# Neural-network predictions for real and hypothetical materials (not first-principles results)

Q: What does ML-DFT (r2SCAN) give for paired Al-on-Ir and Ir-on-Al antisites in IrAl6 (space group Cmcm) (charge: 0)?
A: The formation energy of a close antisite pair is 1.62 eV.

Task: estimate the ML-r2SCAN+rVV10 result for paired As-on-Ga and Ga-on-As antisites in ZnGa2As2 (space group P3) (charge: 0).
Answer: formation energy of a close antisite pair 1.81 eV

Task: estimate the ML-DFT (r2SCAN) result for paired Bi-on-Sb and Sb-on-Bi antisites in YBiSb2O8 (space group C2/c) (charge: 0).
Answer: formation energy of a close antisite pair 2.07 eV

Task: estimate the ML-DFT (r2SCAN) result for paired Ge-on-Ir and Ir-on-Ge antisites in Ir2Ge9 (space group P2_1/c) (charge: 0).
Answer: formation energy of a close antisite pair 2.41 eV

Q: What does ML-DFT (r2SCAN) give for paired Fe-on-In and In-on-Fe antisites in FeIn2 (space group I4/mcm) (charge: 0)?
A: The formation energy of a close antisite pair is 1.80 eV.

Task: estimate the ML-r2SCAN+rVV10 result for paired Be-on-Zn and Zn-on-Be antisites in Zn3BeTe4 (space group I-42m) (charge: 0).
Answer: formation energy of a close antisite pair 0.06 eV

Task: estimate the ML-DFT (r2SCAN) result for paired Pd-on-Pt and Pt-on-Pd antisites in La3Y3Ag2Pd2Pt2 (space group I-4m2) (charge: 0).
Answer: formation energy of a close antisite pair -0.06 eV

Q: What does ML-DFT (r2SCAN) give for paired Ti-on-Fe and Fe-on-Ti antisites in BaBi3Fe3TiO12 (space group P1) (charge: 0)?
A: The formation energy of a close antisite pair is 0.16 eV.

Q: What does ML-DFT (r2SCAN) give for paired Co-on-Ge and Ge-on-Co antisites in Co6Ge5 (space group R-3c) (charge: 0)?
A: The formation energy of a close antisite pair is 1.74 eV.

Task: estimate the ML-DFT (r2SCAN) result for paired Pt-on-Fe and Fe-on-Pt antisites in HfFePtSn (space group F-43m) (charge: 0).
Answer: formation energy of a close antisite pair 0.20 eV

Task: estimate the ML-DFT (r2SCAN) result for paired Ag-on-Mn and Mn-on-Ag antisites in Ag2MnPS4 (space group I-4) (charge: 0).
Answer: formation energy of a close antisite pair 0.25 eV

Q: What does ML-DFT (r2SCAN) give for paired Al-on-Ir and Ir-on-Al antisites in Ir2Al9 (space group P2_1/c) (charge: 0)?
A: The formation energy of a close antisite pair is 2.42 eV.

Task: estimate the ML-DFT (r2SCAN) result for paired La-on-Cr and Cr-on-La antisites in LaCr3 (space group P-4m2) (charge: 0).
Answer: formation energy of a close antisite pair 1.79 eV

Q: What does ML-DFT (r2SCAN) give for paired Ag-on-Ga and Ga-on-Ag antisites in Ag2V3GaS6 (space group Pm) (charge: 0)?
A: The formation energy of a close antisite pair is 0.57 eV.

Q: What does ML-DFT (r2SCAN) give for paired Ni-on-Ti and Ti-on-Ni antisites in Ti6Fe4Ni5 (space group I4/mmm) (charge: 0)?
A: The formation energy of a close antisite pair is 0.61 eV.

Task: estimate the ML-DFT (r2SCAN) result for paired Y-on-Zr and Zr-on-Y antisites in Y2ZrO5 (space group Pnma) (charge: 0).
Answer: formation energy of a close antisite pair 1.11 eV